Compound	Symmetry	Method	Effective mass of electrons [m0]
Cs₂MnB₅H₁₇	R3̄c	ML-DFT-r2SCAN	5.3
NH₄Mg₄(NH₃)(PO₄)₃	P1̄	ML-DFT-r2SCAN	0.50
Ra₄Nb₂O₉	P1̄	ML-DFT-r2SCAN	1.26
Ti₃ZnCu₂SnSe₇O	Cm	ML-HSE06+SOC	1.22
Er₃NiGaS₇	P6₃	ML-DFT-r2SCAN	5.9
La₂OSeCl₂	R3̄m	ML-DFT-r2SCAN	1.80
C2H8Be2N2Se2	P21/c	ML-r2SCAN+rVV10	1.16
K₂Mn₄O₄F₇	Pna2₁	ML-r2SCAN+U	5.8
Sr2CaMnZnCoO6	P63/mmc	ML-r2SCAN+U	0.72
Mn₂Sc₂S₅	C2/m	ML-r2SCAN+rVV10	0.88
Fr2NaAlH6	Fm-3m	ML-DFT-r2SCAN	0.34
SrCa4CdW2O12	Imm2	ML-DFT-r2SCAN	1.67
Na₂C₃	Fdd2	ML-DFT-r2SCAN	0.78
CsCuMgS₂	Cmme	ML-r2SCAN+rVV10	0.50
K2PdCl6	Fm-3m	ML-r2SCAN+rVV10	0.61
Na₃VSe₄	P4̄2₁c	ML-r2SCAN+rVV10	2.35
Ra3HfFe2O8	P-3m1	ML-r2SCAN+U	7.5
Cd₄AlPTe₄	R3̄	ML-r2SCAN+rVV10	0.127
Sr₂CrHfO₆	I4/m	ML-r2SCAN+U	0.97
LiAgPbF₆	P1	ML-DFT-r2SCAN	0.76
Rb₂Zn₃O₄	C2/c	ML-DFT-r2SCAN	0.31
Zn₁₁Si₄O₁₈Se	I4/mmm	ML-DFT-r2SCAN	0.34
Ca₆AsP₂N	Amm2	ML-r2SCAN+rVV10	0.46
Li₂AgBiBr₆	C2	ML-r2SCAN+rVV10	0.87
Mg9Cr2Fe5Rh3O24	R-3c	ML-r2SCAN+U	12.2
TlMnNCl6	P312	ML-r2SCAN+U+rVV10	1.54
CoBrAlO₄	P4₁22	ML-r2SCAN+U	3.2
Si₁₂H₆N₄	P1̄	ML-r2SCAN+rVV10	0.70
GdC₄O₄·2H₂O	R3̄	ML-r2SCAN+U+rVV10	8.2
C₄H₃N₂O₃PZn	P2₁/c	ML-r2SCAN+rVV10	8.8
H₁₉C₁₇NO₂	P3	ML-r2SCAN+rVV10	6.7
Mg₄Bi₃F₁₇	P1	ML-DFT-r2SCAN	2.07